Output of a DFT surrogate (not calculations)

When P4/nmm BiOCl(001) on P21/c Ca3WO6(10-1) is calculated with ML-r²SCAN+rVV10 (remark: this method failed a lab check), the work of separation is 0.6 J/m².
We ran ML-r²SCAN+rVV10 on orthorhombic CuTe(001)/fluorite CaF2(110), coincidence cell 2 (remark: this method failed a lab check) and found that its work of separation is 0.3 J/m².
When P-4m2 AlInAs2(100) [zincblende (110)] on Fm-3m K2Se(111) is calculated with ML-r²SCAN+rVV10 (remark: this method failed a lab check), the work of separation is 0.2 J/m².
When Immm K2PtS2(011) on R-3m LiCoO2(10-14) is calculated with ML-r²SCAN+rVV10 (remark: this method failed a lab check), the work of separation is 0.6 J/m².